film of Ta (100) on InNbO4 (110) / ML-r2SCAN+rVV10 with HSE06 band edges (remark: this method failed a lab check) / n-type Schottky barrier: 0.71 eV